# Neural-network predictions for real and hypothetical materials (not calculations)

ML-DFT-HSE06 run on Ca3Cd2O5 (space group Immm) finished: estimated band gap = 2.95 eV
ML-DFT-r2SCAN run on Ca32In5Ga35As8 (space group No. 156) finished: formation energy = -0.73 eV per atom
ML-DFT-HSE06 run on C7H7NO6Sr (space group No. 2) finished: estimated band gap = 4.67 eV
ML-r²SCAN with HSE06 band edges run on Ca3MgSn2O8 (space group No. 15), Cl(O), at the defect's most favorable μ limit (remark: further charges may be stable) finished: formation energy with Fermi level in mid gap = 0.77 eV
ML-r²SCAN+rVV10 run on CsBeBr3 (space group Pmc21) finished: mean electron effective mass = 0.37 electron masses
ML-DFT-r2SCAN run on Ta5Si3 (space group No. 140) finished: mean linear thermal expansion at 300 K = 6.1 ppm/K
ML-r²SCAN+rVV10 run on Si:H glass (22 at.% H, ρ = 2.302 g/cm³) (remark: a learned potential made the glass) finished: Young's modulus = 102 GPa
ML-r²SCAN+rVV10 run on Rb5ICl4 (space group C2/m) finished: mean electron effective mass = 0.42 electron masses
ML-DFT-r2SCAN run on Mn7In3NiW (space group No. 82) finished: formation energy = 0.04 eV per atom
ML-HSE06 + spin-orbit coupling run on Zn0.375Cd0.625Se/Zn0.5Mg0.5Se0.5Te0.5 on InP(001) (remark: this method failed a lab check) finished: electron barrier from the first layer into the second = 1.02 eV
ML-DFT-r2SCAN run on La (space group No. 194), dilute solid solution of aluminum finished: heat of solution from its element = -0.65 eV
ML-r²SCAN+rVV10 with HSE06 band edges run on Ag (100) contact to ZrSe2 monolayer (remark: this method failed a lab check) finished: electron barrier = 0.23 eV